Estimated by a model fitted to DFT

| Formula | Space group | System | Functional | Remark | Result |
|---|---|---|---|---|---|
| zinc-blende ZnSe | F-43m | Nb_Zn-Si_Zn complex | estimated HSE06 | shallow levels aren't counted | ε(+2/+1) measured down from the conduction band edge 0.76 eV |
| θ-Al2O3 | - | nearest-neighbor pair of substitutional sodium on the aluminum sublattice and silver on the aluminum site | estimated HSE06 | shallow levels aren't counted | transition level below conduction band (-3/-4) 3.13 eV |
| beta-Ga2O3 | C2/m | Fe on Ga's site next to interstitial vanadium (V, which isn't a vacancy) | ML-HSE06 | shallow levels aren't counted | charge-state transition level (+1/0) under the CBM 0.61 eV |
| cubic BN | - | Sr at a site normally held by B with a vacancy left by a missing B atom as its nearest neighbour | estimated HSE06 | shallow levels aren't counted | CBM-referenced depth of ε(-1/-2) 2.77 eV |
| bixbyite In2O3 | - | one Na atom in place of a host In atom with Ag on the In sublattice as its nearest neighbour | ML-HSE06 | shallow levels aren't counted | transition level below conduction band (+1/0) 2.17 eV |
| hexagonal La2O3 | - | Al_La-Cu_i pair | estimated HSE06 | shallow levels aren't counted | ε(+2/+1) measured down from the conduction band edge 3.18 eV |
| cubic scandium(III) oxide | - | interstitial vanadium paired with a N substitutional on O | surrogate HSE | shallow levels aren't counted | (0/-1) CTL below the CBM 0.58 eV |
| zinc-blende GaAs | - | Sb on Ga's site next to a vacancy of As | ML-HSE06 | shallow levels aren't counted | depth of the +3/+1 level below the CBM 1.12 eV |